Learned estimates of DFT results for known or invented materials (not calculations).

crystal & space group & functional & resistivity at 300 K [μΩ cm] \\
\hline
NbCo4Ru & F-43m & ML-DFT (r2SCAN) & 42 \\
trigonal IrLa & P3m1 & ML-DFT (PBEsol) & 40 \\
monoclinic C₂GeHf₄Si & P2₁/m & ML-DFT (r2SCAN) & 26 \\
hexagonal BiNi₂Te₂ & P6₃/mmc & ML-PBEsol with spin–orbit coupling & 29 \\
tetragonal NbPd₁₂Y₃ & P4/mmm & ML-PBEsol with spin–orbit coupling & 13 \\
hexagonal Ge₃Hf₃Nb₂ & P6₃/mcm & ML-DFT (r2SCAN) & 63 \\
hexagonal B₂IrNi₃ & P6₂22 & ML-DFT (r2SCAN) & 32 \\
tetragonal FeSe₄Sn₂ & I4/mmm & ML-DFT (PBEsol) & 88 \\
hexagonal KNb₂ & P6₃/mmc & ML-DFT (r2SCAN) & 50 \\
cubic Cu₄MgZn & F4̄3m & ML-DFT (r2SCAN) & 7 \\
monoclinic Ba₅La₁₀Sc₃ & Cm & ML-DFT (r2SCAN) & 219 \\
cubic Ge₇Os₁₄Ti₆V₂ & Fm3̄m & ML-DFT (r2SCAN) & 34 \\
tetragonal Rh₄Sb₄Sr₃ & I4₁/amd & ML-DFT (r2SCAN) & 81 \\
Cs2SiS & P63/mmc & ML-DFT (PBEsol) & 57 \\
cubic BC₃Ti₂Zr₂ & F4̄3m & ML-DFT (r2SCAN) & 28 \\
rhombohedral Au₂₄C₈Ti₃₅V₅ & R3̄m & ML-DFT (r2SCAN) & 129 \\
tetragonal Sb₄Ta₃ & I4/mmm & ML-DFT (PBEsol) & 49 \\
tetragonal HfSi₂Zn & I4/mmm & ML-DFT (r2SCAN) & 19 \\
tetragonal La₃Sb₂ & P4/mbm & ML-DFT (r2SCAN) & 133 \\
Hf2Sn2N & P-3m1 & ML-DFT (r2SCAN) & 21 \\
tetragonal Al₄MgMn₃Ni₁₉ZnZr₂ & I4/mmm & ML-DFT (r2SCAN) & 27 \\
SmRhGa & P-62m & ML-DFT (r2SCAN) & 76 \\
trigonal Al₂MoTi₃ & P3̄m1 & ML-DFT (PBEsol) & 64 \\
HfGeBi & P4/nmm & ML-DFT (r2SCAN) & 21 \\